Q: What does ML-r2SCAN+rVV10 give for the cobalt (10-10)/ML zirconium triselenide junction?
A: The W<sub>ad</sub> (unrelaxed) is 2.29 J/m².